Values estimated by a neural network (not calculations)

Sn7VO16 (C2, No. 5)
functional: ML-HSE
high-frequency dielectric constant ε∞: 4.3

Hf3Ga on amorphous HfO2
functional: ML-r²SCAN
remark: a learned potential made the glass
unrelaxed interfacial separation energy per unit area: 3.4 J/m2

Mg2Ga2O5 (P-3m1)
functional: ML-r²SCAN
optical dielectric constant calculated with r2SCAN: 3.3

(011) Li3Ni4O8 surface (Pc, No. 7)
functional: ML-r2SCAN+U
ionisation energy: 5.3 eV

Ga (P63/mmc), dilute V solute
functional: ML-r²SCAN
enthalpy of solution from the pure element: -0.1 eV

(100) Si2O3Te surface (P2_1, No. 4)
functional: ML-r2SCAN+rVV10
ionisation energy: 5.8 eV

(100) Hf7Zn11Ge7Pd9 surface (P4/mmm, No. 123)
functional: ML-r²SCAN
E_vac − EF: 4.4 eV

CaH21C18Br2N17 (P-4)
functional: ML-r2SCAN+rVV10
estimated energy band gap: 4.6 eV